Ti3V2N6 (P63/mmc), (10-10) surface by ML-r²SCAN → work function φ 3.81 eV
barium yttrium selenide BaY2Se6 (Immm, orthorhombic) by ML-r²SCAN → incompressibility 51.7 GPa
CsZn2HV2O8(010) (Cmce, orthorhombic), from the bulk band edges by ML-r²SCAN → E_vac − E_VBM 5.78 eV
Au4Sn2Bi3 (C2/m), Au and Bi on each other's sites, charge: 0 by ML-r²SCAN → energy required to interchange two atoms on nearby lattice sites 0.70 eV